- TiCr3CoGe4 (110) (Pm): ML-r2SCAN meta-GGA DFT-r2SCAN adsorption energy of atomic hydrogen -0.44 eV
- Nb3Ga contact to zinc oxide (0001): ML-r2SCAN meta-GGA specific interface energy γi -1.49 J/m2
- Li3SeO3F3 (R3): ML-r2SCAN meta-GGA B0 50.9 GPa
- ZnSnTe3 (R3m): ML-r2SCAN meta-GGA formation energy -0.24 eV atom⁻¹